{"compound": "Li3KSiO4", "space_group": "I4_1/a, No. 88", "system": "magnesium substituting for lithium, in the growth regime where the defect forms most readily", "method": "ML-r2SCAN with HSE06 band edges", "remark": "further charges may be stable", "formation energy for E_F in the middle of the band gap [eV]": -0.07}